Read every value below as a machine-learned estimate of what the stated method would give, not as a calculation or measurement. Some random noise has been added.

In the estimated HSE description of the complex formed when an interstitial S atom joins a complex of one vacancy and three Zn on adjoining lattice sites in Si, the capture energy (drop in energy on adding one neutral interstitial to the neutral cluster) is 5.39 eV.
The energy of segregation (dopant at the optimal interface site minus dopant in the semiconductor) for Si substituting for Ge at the interface that Ge(110) forms with Ir<sub>2</sub>Si (remark: an idealized interface), according to estimated r²SCAN, is -0.6 eV.
With the estimated HSE functional, the binding energy (positive if they attract) (between neutral defects) for the Ta_i-Vac_O complex in anatase titanium(IV) oxide (I41/amd) works out to about 0.2 eV.
The estimated HSE number for the binding energy for neutral defects (positive = bound) of Br on O's site next to P on O's site in rutile TiO2 (P42/mnm) is 2.0 eV.
Going by estimated r²SCAN, the relaxed work of separation (impurity left on the energetically preferred surface) for Ir(111)/Ru-terminated RuSi(111) with 1/4 ML of Cl between film and substrate (remark: not checked against measurements) should be about 0.63 J/m2.
Note on the Co_Ge–La_Si pair in zinc-blende Si₀.₅Ge₀.₅ (an ordered alloy): binding energy of the complex (energy released on pairing) for neutral pair from neutral constituents with estimated HSE is 1.6 eV.
Here the interfacial segregation energy (energy at the preferred interface site, taking the semiconductor interior as zero) for an interface between CuZn and Ge(001) containing a single As atom replacing Ge (remark: an idealized interface) is given by estimated r²SCAN as -1.0 eV.
The estimated HSE data give the binding energy (positive if they attract) (between neutral defects) for a vacancy of O next to Au on Si's site in ZrSiO4 (I41/amd) as 6.3 eV.
Turning to one Te atom in place of a host Si atom at the buried interface of AuCu-covered Si(001) (remark: an idealized interface), the estimated r²SCAN segregation energy (energy change on moving the dopant from inside the semiconductor to its most stable interface site) amounts to -1.8 eV.
Based on estimated HSE, the stepwise interstitial binding energy for an interstitial H atom attached to a dopant-vacancy complex of composition SeV in silicon (Si) (remark: all defects neutral) is estimated at 2.54 eV.
Next is the Cr_i–Ru_i center in zinc-blende Si0.5Ge0.5 (ordered alloy), where estimated HSE puts the pair binding energy (neutral pair from neutral constituents, energy cost of separating the pair) at about 1.2 eV.
What does estimated HSE give for the binding energy (positive if they attract) (between neutral defects) of the vacancy-Pd pair (V_O–Pd_Ge) in rutile GeO2? 2.48 eV.
The estimated r²SCAN number for the film-substrate work of separation (including relaxation, with the impurity remaining on the surface where it is more stable) of Pd<sub>2</sub>Si(11-21) covered first with C at an areal density of 12.2 nm^-2 and then with Ag(111) (remark: not checked against measurements) is about 0.83 J/m2.
In the case of Li on Ge's site next to Ru on Ge's site in diamond-cubic Ge (Fd-3m), the pairing energy (energy cost of separating the pair) for neutral pair from neutral constituents from estimated HSE is about 1.5 eV.
